# Approximate values from a learned model for known or invented materials

We ran ML-r²SCAN on (Ho,U)Ox-inserted amorphous SiO2/HfO2 (inserted cations: 75% Ho, 25% U) (remark: a learned potential made the glass; this method failed a lab check; the HfO2 is largely crystalline) and found that its threshold-voltage change (ΔVTH) is -0.231 V.